According to ML-r²SCAN+U, Mn2 O9 Pd1 Ra3 (No. 176) has a K0 of 93 GPa. According to ML-HSE, Au8 F48 Sn1 V7 (No. 107) has an estimated energy gap of 0.4 eV. At the ML-r²SCAN+rVV10 level, glassy GaTaON (20.3 at.% Ga, 16 at.% Ta, 50.3 at.% O and 13.4 at.% N) (remark: a learned potential made the glass) shows an elastic modulus (E) of 108 GPa. At the ML-r²SCAN level, PdF2 (I4/m) (remark: without LO-TO splitting) shows a top zone-centre optical mode of 485 cm⁻¹. According to ML-r²SCAN, crystalline TaVC2 deposited on amorphous HfO2, with 7 O/nm² at the interface (remark: a learned potential made the glass; this method failed a lab check) has a gate electrode EWF of 4.2 eV. At the ML-r²SCAN level, Ta with Tc in solid solution (800 K) shows a grain boundary segregation free energy of -0.2 eV. At the ML-r²SCAN+rVV10 level, Cd(0001) on Zr-ended Zr2SnC(0001) (211 MAX structure) (remark: this method failed a lab check) shows an ideal work of separation of 2.9 J/m^2. According to ML-r²SCAN+rVV10, MgS(100) [Fm-3m] deposited on HgCdTe2(100) [P-4m2] [zincblende (110)] (remark: this method failed a lab check) has an ideal work of separation of 0.2 J/m^2. At the ML-GGA-PBEsol level, B2 Ni7 Y3 (No. 65) shows a bulk resistivity at room temperature of 32 μΩ-cm. According to an ML model of a dielectric-dependent hybrid + spin-orbit coupling, β-Ga2O3/β-AlGaO3 on β-Al1.5In0.25Ga0.25O3(001) (remark: this method failed a lab check) has a conduction band lineup (second layer measured from the first layer) of 1.0 eV. At the ML-r²SCAN+rVV10 level, BL ZrTe2 (remark: this method failed a lab check) shows a W_sep of 0.32 J/m^2. At the ML-r²SCAN with HSE06's shift level, glassy TaAlON (30 at.% Ta, 8.5 at.% Al, 9.2 at.% O and 52.3 at.% N) (remark: a learned potential made the glass; this method failed a lab check) shows an estimated optical band gap (Tauc) of 3.1 eV.